These calculated values have been blurred a little, so none is exact.

For N replacing As at the interface between AlAs and the GaAs(001) substrate (1.56 × 10¹⁴ atoms per square centimeter), we find the approximate DFT-HSE06 segregation energy from bulk GaAs to be -1.23 eV.
The approximate DFT-HSE06 data give the metastable trap depth Ec − Et (2-/3-) for Ga on In's site next to a vacancy of In in bixbyite In2O3 (Ia-3) as about 1.02 eV.
Approximate r2SCAN (Ansatz, on a learned potential's structure, cutoff ev: 650, mesh ang: 32) predicts the segregation energy normalized by the number of defects for a 2-fold supercell of the (101̄1) ruthenium grain boundary with oxygen occupying interstice 1 to be -0.5 eV.
The approximate DFT-HSE06 data give the energy of segregation from the silicon interior to the interface for the Si-on-Si₀.₇₅Ge₀.₂₅(001) heterojunction with B incorporated on an interfacial Ge or Si lattice site (1.66 × 10¹⁴ atoms per square centimeter) (remark: the alloy is an ordered stand-in) as about -0.2 eV.
Entry for diffusion of carbon-site oxygen via carbon vacancies in 4H-SiC (neutral charge state): approximate DFT-r2SCAN upper bound on the 3D migration barrier = about 5.70 eV.
In this work, the segregation energy ΔE_seg vs. bulk for the arsenic impurity occupying silicon site 1 in plane 2, surrounded by 4 Si, at an amorphous Ni₀.₅₀Si₀.₅₀ contact on silicon (sample 3) at the approximate r2SCAN (VASP, relaxed) level is -0.86 eV.
Approximate r2SCAN with HSE06 band edges puts the hole barrier height for the ScPd/ZnS(001) metal-semiconductor junction (remark: this method failed its lab check) at about 2.30 eV.
Note on germanium substituted for gallium or indium at the interface between In₀.₅Ga₀.₅P and the GaAs(001) substrate (1.56 × 10¹⁴ atoms per square centimeter): segregation energy from bulk In₀.₅Ga₀.₅P with approximate DFT-r2SCAN is about -0.11 eV.
With approximate DFT-HSE06, the migration energy barrier Em parallel to the (0 0 1) plane for Zrᵢ migration in bulk 2H-MoS₂ (neutral charge state) (remark: In r2SCAN a form with the displaced host atom further from the guest, or the host further rearranged, lies up to 0.3 eV below the lowest compact form) is about 1.33 eV.
Within approximate HSE06 (VASP, unrelaxed, k points: 2), the segregation energy ΔE_seg vs. bulk for Ga for Si in plane 1 (site 2, with 1 Ti, 2 Ge and 2 Si as neighbours) at a contact of amorphous Ti0.33(Si,Ge)0.67 on Si0.5Ge0.5, sample 2 comes to about -0.46 eV.
Note on a bilayer with WSSe on top of ZrSe₂: electron barrier from ZrSe₂ into WSSe with approximate r2SCAN+rVV10 with HSE06 band edges is 1.20 eV.
For substitutional Mg on Ge or Si sites at the Si₀.₅Ge₀.₅/Ge(001) interface (1.55 × 10¹⁴ atoms per square centimeter) (remark: the alloy is an ordered stand-in), the segregation energy from bulk Si₀.₅Ge₀.₅ expected from approximate DFT-r2SCAN is about -0.44 eV.
When interstitial F at the Ge/Si(001) interface (1.69 × 10¹⁴ atoms per square centimeter) is treated with approximate DFT-r2SCAN, the partitioning energy (bulk Ge minus bulk Si) is -0.11 eV.
Checked the approximate DFT-r2SCAN three-dimensional migration energy for Snᵢ migration in 3C-SiC (2+ charge state) (remark: The final single points moved r2SCAN's barrier by +0.29 eV, so it depends on the k-points, or on which electronic state a run finds; In r2SCAN another form that isn't compact lies up to 0.3 eV below the one that the barrier counts from; At the lowest form or the saddle a carrier is only weakly bound, and spreads over much of the supercell; At the highest saddle the closed shell isn't the lowest electronic state) and got 3.41 eV.
The short answer is that the approximate DFT-HSE06 three-dimensional migration energy for Hᵢ migration in tetragonal ZrO₂ (1- charge state) is about 0.84 eV.
In the approximate DFT-r2SCAN description of crystalline Ti₃Ru on top of a-HfO₂, interfacial oxygen 4.5 nm⁻² (remark: a learned potential made the glass), the ideal work of separation with unrelaxed surfaces is about 3.65 J/m2.
For reference, the approximate PBE0 E_bind (positive means attraction) for (Ca_Y-Hᵢ)′′ formed from Ca_Y′ + Hᵢ′ for Ca_Y-Hᵢ in cubic Y₂O₃ (Ia3̄, no. 206) is -0.3 eV.
The electron SBH shift obtained with approximate r2SCAN (VASP, relaxed) for C in a void of the film (site 3, with 3 Ti and 3 Si as neighbours) at a contact of amorphous Ti0.50Si0.50 on Si, sample 17 is about -0.2 eV.
